Machine-learning estimates, not calculations

{"compound": "Pb(111) on SrVO3(110) (cubic perovskite structure)", "method": "ML-predicted r²SCAN+rVV10", "remark": "this method has passed no lab check, and failed one on pairs that react", "interface separation energy [J/m^2]": 0.5}
{"compound": "4H SiC (10-10) covered by Nb (100) [Im-3m]", "method": "ML-predicted r²SCAN+rVV10", "remark": "this method failed a lab check: work of separation", "work of separation per unit area [J/m^2]": 3.6}
{"compound": "I4/m Zr5Te4(110) on Im-3m W(100)", "method": "ML-predicted r²SCAN+rVV10", "work of separation per unit area [J/m^2]": 2.6}
{"compound": "Sn2S3 (001) [Pnma] covered by TaN (11-20) [P-62m]", "method": "ML-predicted r²SCAN+rVV10", "remark": "this method failed a lab check: work of separation", "work of separation per unit area [J/m^2]": 0.4}
{"compound": "Ti (0001) [P6_3/mmc] covered by W (100) [Pm-3n]", "method": "ML-predicted r²SCAN+rVV10", "work of separation per unit area [J/m^2]": 5.4}
{"compound": "PdSi (011) [Pnma] covered by PdCoO2 (0001) [R-3m]", "method": "ML-predicted r²SCAN+rVV10", "work of separation per unit area [J/m^2]": 4.3}
{"compound": "NaCl (100) [Fm-3m] covered by BaSb2O6 (10-12) [P-31m]", "method": "ML-predicted r²SCAN+rVV10", "work of separation per unit area [J/m^2]": 0.6}
{"compound": "Pb (111) on top of LaInO3 (010) (orthorhombic perovskite type)", "method": "ML-predicted r²SCAN+rVV10", "remark": "this method failed a lab check: a work of adhesion's change between two substrates", "interface separation energy [J/m^2]": 1.8}
{"compound": "P42/mnm IrO2(110) on P-1 In4Sn3O12(01-1)", "method": "ML-predicted r²SCAN+rVV10", "remark": "this method failed a lab check: work of separation", "work of separation per unit area [J/m^2]": 2.1}
{"compound": "I4/mcm Co2B(101) on P21/m TaS3(10-1)", "method": "ML-predicted r²SCAN+rVV10", "work of separation per unit area [J/m^2]": 1.5}
{"compound": "P6/mmm HfB2(11-20) on I-42d CuGaSe2(103)", "method": "ML-predicted r²SCAN+rVV10", "remark": "this method failed a lab check: work of separation", "work of separation per unit area [J/m^2]": 1.9}
{"compound": "LaAlO3 (01-12) [R-3c] covered by YRh2 (100) [Fd-3m]", "method": "ML-predicted r²SCAN+rVV10", "remark": "this method failed a lab check: work of separation", "work of separation per unit area [J/m^2]": 3}
{"compound": "Ge4As2Te7 (0001) [R-3m] covered by BaF2 (111) [Fm-3m]", "method": "ML-predicted r²SCAN+rVV10", "work of separation per unit area [J/m^2]": 0.3}
{"compound": "TiAl(101) on Cu2O(111) (cuprite structure)", "method": "ML-predicted r²SCAN+rVV10", "remark": "this method failed a lab check: a work of adhesion's change between two substrates", "interface separation energy [J/m^2]": 3.1}
{"compound": "P6/mmm YbSi2(10-11) on Pnma SrNbO3(100)", "method": "ML-predicted r²SCAN+rVV10", "work of separation per unit area [J/m^2]": 1.8}
{"compound": "KGa3 (112) [I-4m2] covered by Cr (110) [Im-3m]", "method": "ML-predicted r²SCAN+rVV10", "remark": "this method failed a lab check: work of separation", "work of separation per unit area [J/m^2]": 2.3}